Q: What does ML-r2SCAN meta-GGA give for NbNi2Pt (space group P4/mmm, no. 123)?
A: The interband ε2 at 2 eV is 38.6.

Task: estimate the ML-r2SCAN+rVV10 shifted to the HSE06 gap result for Br6RhTl (space group R-3m, no. 166).
Answer: α_dir(589 nm) 1.8 per μm

Task: estimate the ML-r2SCAN+rVV10 result for In3Sc3Se8Zr (space group R-3m, no. 166).
Answer: Pugh's ratio B/G 1.44

Task: estimate the ML-r2SCAN+U+rVV10 result for Ac2C2CoF12GeO4 (space group C2/c, no. 15).
Answer: net magnetization 0.122 T